Values estimated by a neural network for known or invented materials (not first-principles results)

Calculations on AuPt₆Ca₅ in I4mm with ML-r²SCAN yield a plasma frequency of 3.90 eV.
Calculations on PdAs in P6̄m2 with ML-r²SCAN yield a plasma frequency of 6.70 eV.
With ML-r²SCAN, we obtain for NdSb₂As₂Pd₄S in I4/mmm a plasma frequency of 4.06 eV.
With ML-r²SCAN, we obtain for AuZrB₄ in I4/mmm a plasma frequency of 4.28 eV.
Calculations on Hf₂MgP₃ in P3̄m1 with ML-r²SCAN yield a plasma frequency of 3.97 eV.
With ML-r²SCAN, we obtain for Mo₂Sn₁₀Ga₁₀In₈Al₇ in P31m a plasma frequency of 3.41 eV.
Calculations on Ag₄Zn₂Al₄Ca₆Sr₃ in P1 with ML-r²SCAN yield a plasma frequency of 2.48 eV.
Calculations on ReSi₁₆Tc₃Ge₉Ru₃ in Im3̄m with ML-r²SCAN yield a plasma frequency of 1.77 eV.
Calculations on CuPdB in Pmn2₁ with ML-r²SCAN yield a plasma frequency of 4.76 eV.
With ML-r²SCAN, we obtain for Al₃Fe₄Cr in P4/mmm a plasma frequency of 2.63 eV.
Calculations on Fe3NiPt8Rh4 in Pmm2 with ML-r²SCAN yield a plasma frequency of 4.50 eV.
Calculations on GaLa₄Ge₂ in I4̄2d with ML-r²SCAN yield a plasma frequency of 1.55 eV.
With ML-r²SCAN, we obtain for FeTe in P6₃/mmc a plasma frequency of 2.41 eV.
Calculations on Ir₂Al₃Hf₃La₁₁Sr in C2/m with ML-r²SCAN yield a plasma frequency of 1.78 eV.
Calculations on EuMgGa₂Ge₃Au₁₂ in P1̄ with ML-r²SCAN yield a plasma frequency of 3.92 eV.
Calculations on Pr₂Ca in P6₃/mmc with ML-r2SCAN+rVV10, from the Fermi surface yield a ⟨ωp⟩ of 2.16 eV.
With ML-r²SCAN, we obtain for AuPt₃Zn₈Cs₈ in P3m1 a plasma frequency of 2.36 eV.
Calculations on Sn₂Ir₅Nb in I4/mmm with ML-r²SCAN yield a plasma frequency of 3.52 eV.
With ML-r²SCAN, we obtain for Hf₄Co₉As₃P₆Ru₂ in Cmcm a plasma frequency of 2.12 eV.
With ML-r²SCAN, we obtain for Ti3Mn2Nb3Co3Rh in F-43m a plasma frequency of 2.85 eV.
With ML-r²SCAN, we obtain for AgRhBa₅ in P2₁/m a plasma frequency of 1.44 eV.
With ML-r²SCAN, we obtain for Al₉Hf₂SbP in P6₃/mmc a plasma frequency of 4.51 eV.
With ML-r2SCAN+rVV10, we obtain for NaZnBi6 in P21/m a plasma frequency of 3.87 eV.
With ML-r²SCAN, we obtain for NiPdZnGa in F-43m a plasma frequency of 7.57 eV.